Estimates, from a fitted model

# ML-estimated thermal conductivity k [W/(m K)]
Ho10.4Al2.6Ru is 1.11
KMgTl is 4.65
Dy2Rh12As7 is 5.7
Al2Pt2S7 is 10.1
Al2Ca3Zr3O12 is 4.86
NbNiSn is 6.7
NiN3 is 15.2
CaHfN3 is 5.3